Task: estimate the ML-HSE06 result for the (10-1) surface of Mn2NbLaO6 [P21/c] (from the bulk band edges).
Answer: valence band maximum below the vacuum level 5.68 eV

Task: estimate the ML-r2SCAN+rVV10 result for the (012) facet of CsAs$_{2}$H$_{7}$PbC$_{7}$Br$_{4}$ [Pmc2$_{1}$, No. 26] (from the bulk band edges).
Answer: valence band maximum below the vacuum level 5.61 eV

Task: estimate the ML-r2SCAN result for the (010) facet of C$_{11}$H$_{11}$N$_{3}$O$_{2}$ [Cc, No. 9] (from the bulk band edges).
Answer: valence band maximum below the vacuum level 5.41 eV

Task: estimate the ML-r2SCAN+rVV10 result for the (31-2) surface of Ga2AlTe3 [C2/m] (from the bulk band edges).
Answer: valence band maximum below the vacuum level 5.09 eV